Estimates from a network trained on simulations for known or invented materials (not calculations):

Calculations on Tc(SeO4)2 [C2/c] with ML-r²SCAN+rVV10 yield an electron effective mass m* of 12.8 m0.

With ML-r2SCAN, we obtain for RbCr(AsO4)(OH) [P43212, #96] an electron effective mass m* of 3.2 m0.

With ML-r²SCAN+U, we obtain for Bi3ScCr2(PO4)6 [P1, #1] an electron effective mass m* of 8.9 m0.

With ML-r2SCAN, we obtain for Pr2Y3FeH6O12 [Pm, #6] an electron effective mass m* of 30 m0.